Compound & Theory & Remark & n-type Schottky barrier height [eV] \\
\hline
hexagonal SrPd$_{5}$ (0001)/cubic K$_{2}$Se (110) Schottky contact, fit 2 & ML-r2SCAN+rVV10 with HSE06 band edges & this method failed a lab check & 0.89 \\
tetragonal CoSn$_{2}$ (100)/rhombohedral ZnSnF$_{6}$ (01$\bar{1}$2) Schottky contact & ML-r2SCAN+rVV10 with HSE06 band edges & this method failed a lab check & 0.14 \\
tetragonal W$_{2}$B (211)/6H SiC (10$\bar{1}$0) Schottky contact & ML-r2SCAN+rVV10 with HSE06 band edges & this method failed a lab check & 1.35 \\
AlB2-type YSi$_{2}$ (10$\bar{1}$0)/zinc-blende ZnTe (111)B Schottky contact, fit 3 & ML-r2SCAN+rVV10 with HSE06 band edges & this method failed a lab check & 1.50 \\
fcc Pt (111)/hexagonal BeO (0001)A Schottky contact & ML-r2SCAN+rVV10 with HSE06 band edges & this method failed a lab check & 5.58 \\
cubic Nb$_{3}$Al$_{2}$C (110)/trigonal CaSb$_{2}$O$_{6}$ (10$\bar{1}$2) Schottky contact & ML-r2SCAN+rVV10 with HSE06 band edges & this method failed a lab check & 0.28 \\
tetragonal TiAl (101)/orthorhombic InGaN$_{2}$ (100) [wurtzite (11-20)] Schottky contact & ML-r2SCAN+rVV10 with HSE06 band edges & this method failed a lab check & -0.21 \\
P-3m1 Zr5Te6(10-11) on Pm-3m LaAlO3(110) & ML-r2SCAN+rVV10 with HSE06 band edges & this method failed a lab check & 0.58 \\
C15 LuIr$_{2}$ (110)/tetragonal ZnP$_{2}$ (001) Schottky contact & ML-r2SCAN+rVV10 with HSE06 band edges & this method failed a lab check & 0.90 \\
tetragonal InBi (001)/rock-salt KF (100) Schottky contact & ML-r2SCAN+rVV10 with HSE06 band edges & this method failed a lab check & 4.63 \\
cubic YPt$_{3}$ (110)/cubic Rb$_{2}$PbCl$_{6}$ (110) Schottky contact & ML-r2SCAN+rVV10 with HSE06 band edges & this method failed a lab check & -0.22 \\
tetragonal Hf$_{3}$Te$_{2}$ (001)/cubic ZnAl$_{2}$O$_{4}$ (110) Schottky contact & ML-r2SCAN+rVV10 with HSE06 band edges & this method failed a lab check & 2.30 \\
P63/mmc Pr(0001) on P63/m Ba4Ta2O9(0001) & ML-r2SCAN+rVV10 with HSE06 band edges & this method failed a lab check; 4f levels left out & 1.04 \\
Fm-3m Pd(110) on P3121 GaPO4(0001) & ML-r2SCAN+rVV10 with HSE06 band edges & this method failed a lab check & 3.01 \\
cubic HfN (100)/cubic SrF$_{2}$ (111) Schottky contact & ML-r2SCAN+rVV10 with HSE06 band edges & this method failed a lab check & 1.04 \\
cubic TiN (100)/paraelectric BaAl$_{2}$O$_{4}$ (0001) Schottky contact & ML-r2SCAN+rVV10 with HSE06 band edges & this method failed a lab check & 0.92 \\